Machine-learning estimates, not calculations

Crystal; Method; Remark; Result
Fm3̄m InTe(110)/I4₁/amd TiO₂(101) junction; ML-estimated r2SCAN+rVV10; this method failed a lab check: work of separation; work of separation (WoS) 0.43 J m⁻²
I4̄2d ZnSnP₂(100)/F4̄3m AlP(110) junction; ML-estimated r2SCAN+rVV10; -; work of separation (WoS) 1.1 J m⁻²
Pd(111)/TiSi-terminated Mn5Si3-type Ti₅Si₃(101̄1); ML-estimated r2SCAN+rVV10; this method has passed no lab check, and failed one on pairs that react; interfacial cleavage energy 4.54 J m⁻²
Cd(0001)/spinel-type MgAl₂O₄(001); ML-estimated r2SCAN+rVV10; this method failed a lab check: a work of adhesion's change between two substrates; interfacial cleavage energy 0.44 J m⁻²